# ML estimates for real and hypothetical materials (not first-principles results)

Be2MnCl6 (space group C2/c)
functional: ML-r2SCAN+U+rVV10
predicted energy gap: 4.83 eV

Ca2ZnN2 (space group I4/mmm), interstitial H, in the growth that favours it most
functional: ML-r2SCAN with HSE06 band edges
remark: further charges may be stable
defect formation enthalpy with the Fermi energy at midgap: 0.52 eV

H-terminated diamond (111) with a LaPb3 overlayer
functional: ML-r2SCAN with HSE06 band edges
remark: this method failed a lab check
Schottky barrier Φ_n: 4.53 eV

C11H14N2OS (space group P-1, triclinic)
functional: ML-r2SCAN+rVV10
formation enthalpy: -0.12 eV atom⁻¹

zinc in platinum at 550 K
functional: ML-r2SCAN
segregation free energy at grain boundaries (ΔF_seg): 0.01 eV

Sc2MgCa3Ge4 (space group P-4m2)
functional: ML-r2SCAN
predicted energy gap: 0.00 eV

amorphous Ti43Ta32Ge25 oxide
functional: ML-r2SCAN with HSE06's shift
remark: a learned potential made the glass; this method failed a lab check
predicted Tauc band gap: 4.36 eV

a-HfO2 with a Ru3Sr metal gate
functional: ML-r2SCAN
remark: a learned potential made the glass
work per unit area to separate the interface without relaxation: 2.32 J/m^2

ScTiAsO6 (space group P-43n, cubic), temperature: 300
functional: ML-r2SCAN
direction-averaged phonon thermal conductivity of the isotopically pure crystal at 300 K from the Boltzmann transport equation with r2SCAN: 9.1 W/(m·K)

silicon ditelluride (0001) on top of beryllium selenide (110), fit 2
functional: ML-r2SCAN+rVV10
remark: this method failed a lab check
W_sep: 0.21 J/m^2

Gd7CdZr8O16 (space group R-3m)
functional: ML-r2SCAN
modulus of rigidity (G): 74 GPa

(111) Be4SnP4 surface (space group P-43m, cubic)
functional: ML-r2SCAN
surface energy per unit area: 0.69 J/m^2

amorphous Si37Hf34La29 oxide
functional: ML-r2SCAN with HSE06's shift
remark: a learned potential made the glass; this method failed a lab check
predicted Tauc band gap: 6.00 eV

YFe4Si8 (space group I4/mmm)
functional: ML-r2SCAN
remark: without LO-TO splitting
highest phonon wavenumber at q = 0 (without LO–TO splitting): 467 cm-1

(101) AgZn2InSe4 surface (space group I-42m, tetragonal), from the bulk band edges
functional: ML-r2SCAN
valence band maximum below the vacuum level: 5.71 eV

amorphous SiO2–HfO2 dielectric stack incorporating a layer of Pm–Lu–O with cation fractions of 75% Pm and 25% Lu
functional: ML-r2SCAN
remark: a learned potential made the glass; this method failed a lab check; the HfO2 is largely crystalline
Vth change: -0.476 V